Output of a DFT surrogate for materials that may not exist (not calculations)

## TiIr7 (Fm-3m), (110) surface
ML-r2SCAN results
r2SCAN Ead(NH3): -1.32 eV

## Rb2Na4N6F3 (Immm)
ML-r2SCAN, quasi-harmonic to first order results
αV/3 at 300 K (r2SCAN): 31.9 ppm/K

## amorphous Fe78Al12Ti10
ML-r2SCAN results
remark: a learned potential made the glass
energy of formation ΔEf: 0.01 eV atom⁻¹

## Sm3Ta4Al2GeC3 (P2/m)
ML-r2SCAN results
modulus of elasticity in shear: 85 GPa

## Ta solute in Rh at 750 K
ML-r2SCAN results
grain-boundary segregation free energy ΔG_seg: -0.18 eV

## a-SiO2/(Ac,Zr)Ox/a-HfO2 (Ac:Zr = 50:50 in the interlayer)
ML-r2SCAN results
remark: a learned potential made the glass; this method failed a lab check; the HfO2 is largely crystalline
change in threshold voltage: -0.408 V

## SrMo2Ba2 (I4/mmm), (001) surface plane
ML-r2SCAN results
E_vac − EF: 2.45 eV

## Co3NiCu8 (P-3m1), Ni and Cu on each other's sites, charge: 0
ML-r2SCAN results
energy required to interchange two atoms on nearby lattice sites: -0.16 eV

## amorphous ZrO2/Au3Y interface
ML-r2SCAN results
remark: a learned potential made the glass
rigid work of separation: 2.07 J/m^2

## AgTeF6 (P-31c)
ML-r2SCAN results
estimated band gap: 0.00 eV

## Rb4MgPdS4 (Pccm)
ML-HSE06 results
formation energy per atom: -1.16 eV atom⁻¹

## Ag(111)/NbN(001) (rock salt structure)
ML-r2SCAN+rVV10 results
remark: this method failed a lab check
interfacial cleavage energy: 1.58 J/m^2

## TaSe2Cl2 in bilayer form
ML-r2SCAN+rVV10 results
remark: this method failed a lab check
reversible work of separation per unit interface area: 0.234 J/m^2

## Zr2(PO4)2(SO4) (Cc)
ML-r2SCAN results
high-frequency relative permittivity: 2.76

## Ca3Eu2Cu3Ag4Sn3 (Fddd)
ML-r2SCAN results
ωp: 2.52 eV

## Sn2GeSi (I-42d), As on Ge's site, in the growth that favours it most
ML-r2SCAN with HSE06 band edges results
remark: further charges may be stable
defect formation energy E^f for a mid-gap Fermi level: 0.45 eV

## La5NbV2O15 (P21), vacancy-mediated La self-diffusion, ion charge: 3, path: the easiest
ML-r2SCAN on a learned potential's paths results
migration energy barrier: 1.84 eV

## monolayer InSe on Pt3Sn(111)
ML-r2SCAN+rVV10 with HSE06 band edges results
remark: this method failed a lab check
Schottky barrier Φn: 0.63 eV

## monoclinic HfS3(001)/trigonal MgAl2C2(10-11) junction
ML-r2SCAN+rVV10 results
remark: this method failed a lab check
work of separation (WoS): 0.57 J/m^2

## melt-quenched amorphous Si0.67Mg0.33O1.074N0.397
ML-r2SCAN results
remark: a learned potential made the glass
static relative permittivity: 7.34

## Mg4Tl3Cd2Ag3Se12 (Pm)
ML-HSE06+D3 results
estimated band gap: 0.78 eV

## Ag2FeSiS4 (Pc)
ML-HSE06 results
high-frequency relative permittivity: 5.69

## F-43m BN(100) on P42/mnm MgF2(100)
ML-r2SCAN+rVV10 with HSE06 band edges results
band offset VBM(BN) − VBM(MgF2): 4.68 eV

## MnV4Ni3Te8 (R-3m), (01-15) surface
ML-RPBE results
ΔE_ads(OH) at the RPBE level: -0.29 eV